{"compound": "LaTa gate on a-SiO2", "method": "ML-DFT (r2SCAN)", "remark": "a learned potential made the glass; this method failed a lab check", "WF_eff [eV]": 3.10}
{"compound": "hexagonal PdTe(10-10)/orthorhombic Ag2BaSnS4(100)", "method": "ML-r2SCAN+rVV10 with HSE06 band edges", "remark": "this method failed a lab check", "electron barrier height [eV]": 1.11}
{"compound": "amorphous Si57Ca24Co19 oxynitride with 51% N", "method": "ML-r2SCAN+rVV10", "remark": "a learned potential made the glass", "dens. [g/cm^3]": 3.23}
{"compound": "orthorhombic TaMgW", "space_group": "Imma", "system": "(121) facet", "method": "ML-DFT (r2SCAN)", "E_vac − EF [eV]": 3.97}
{"compound": "orthorhombic MgRh2Si", "space_group": "Pnma", "system": "(101) facet", "method": "ML-DFT (r2SCAN)", "E_vac − EF [eV]": 3.89}
{"compound": "β-TeO3(01-12) on tetragonal Mo5Si3(101)", "method": "ML-r2SCAN+rVV10", "remark": "this method failed a lab check", "work of separation [J/m²]": 5.31}
{"compound": "Y6CO3N2", "space_group": "C2/m", "method": "ML-DFT (r2SCAN)", "bare plasma frequency ωpl [eV]": 4.92}
{"compound": "Cs4KCuO3", "space_group": "Immm", "method": "ML-hybrid DFT (HSE06)", "estimated band gap [eV]": 2.18}